Machine-learning estimates, not calculations

ML-r²SCAN+rVV10 gives Fm-3m Co(111) on C2/m TaSb2(10-1) a work of separation (WoS) of 2.01 J m⁻².
ML-r²SCAN+rVV10 gives V6Si5(010)/K(100) a work of separation (WoS) of 1.06 J m⁻².
ML-r²SCAN+rVV10 predicts that TaAs2(20-1)/rhombohedral BaTiO3(11-20) (remark: this method failed a lab check: work of separation) has a work of separation (WoS) of 0.82 J m⁻².
ML-r²SCAN+rVV10 gives AgInS2(110)/ilmenite-type CaSnO3(10-14) a work of separation (WoS) of 1.11 J m⁻².
ML-r²SCAN+rVV10 predicts that HfIr3(110)/trigonal Si3N4(10-10) (remark: this method failed a lab check: work of separation) has a work of separation (WoS) of 3.44 J m⁻².
ML-r²SCAN+rVV10 predicts that Pmmn Cu3Al(021) on P4/mmm PdHg(111) has a work of separation (WoS) of 2.8 J m⁻².
ML-r²SCAN+rVV10 gives Hf(0001)/Ti3AlC2(0001) a work of separation (WoS) of 4.41 J m⁻².
ML-r²SCAN+rVV10 gives Te(10-10)/KN3(100) a work of separation (WoS) of 0.21 J m⁻².
ML-r²SCAN+rVV10 predicts that Sr(111) on LaScO3(100) (orthorhombic perovskite structure) (remark: this method failed a lab check: a work of adhesion's change between two substrates) has an interfacial cleavage energy of 0.84 J m⁻².
ML-r²SCAN+rVV10 gives Hf3Te2(001)/A15 W(100) a work of separation (WoS) of 1.8 J m⁻².
ML-r²SCAN+rVV10 gives Na(100)/Cu3Al(021) a work of separation (WoS) of 1.34 J m⁻².
ML-r²SCAN+rVV10 predicts that Fm-3m HfC(100) on Pnma LaInO3(001) (remark: this method failed a lab check: work of separation) has a work of separation (WoS) of 2.13 J m⁻².
ML-r²SCAN+rVV10 gives CrB(021)/Dy2O2Te(101) (remark: this method failed a lab check: work of separation) a work of separation (WoS) of 2.15 J m⁻².
ML-r²SCAN+rVV10 gives AlP(111)A/SrZnF4(001) a work of separation (WoS) of 1.34 J m⁻².
ML-r²SCAN+rVV10 gives YNi2(100)/V(110) a work of separation (WoS) of 4.11 J m⁻².
ML-r²SCAN+rVV10 predicts that P63mc InN(10-10) on R-3 MnTiO3(01-12) has a work of separation (WoS) of 1.41 J m⁻².